Machine-learning estimates, not calculations

formula & case & method & binding energy (positive if they attract) (C_i(0) + Fe_i(0) → C_i–Fe_i(0)) [eV] \\
\hline
zircon-type HfSiO4 & one C atom in an interstitial position as a nearest neighbour of a single Fe interstitial & ML-predicted HSE06 & 1.82 \\